{"formula": "Ni2As", "sg": "P4/nmm", "xc": "ML-r2SCAN", "N(E_F) [per eV per atom]": 0.8}
{"formula": "SrSn2O3", "sg": "I41/amd", "case": "temp. 300 K", "xc": "ML-r2SCAN", "wavenumber below which vibrational modes carry 50% of the heat current [1/cm]": 36}
{"formula": "CsAgS", "sg": "I4/mmm", "xc": "ML-r2SCAN+rVV10 and r2SCAN", "Fröhlich α (holes)": 4}
{"formula": "Sc5B4Y", "sg": "P4/mmm", "xc": "ML-r2SCAN", "intensity reflection coefficient at 633 nm [%]": 47}